| compound | symmetry | system | theory | result |
|---|---|---|---|---|
| RuMg | Pm3̄m | - | ML-r2SCAN | isochoric specific heat at 298 K 0.366 J/(g K) |
| LiSmS2 | Pbcn | - | ML-r²SCAN shifted to the HSE06 gap | refractive index at 589 nm (along c) 2.48 |
| CaCu₂GeTe₂S₂ | Fmm2 | at 300 K | ML-r2SCAN | median lifetime (heat carriers) 5.4 ps |
| AlTa3O9 | I4/mmm | - | ML-HSE06 | reflectance below the gap 0.111 |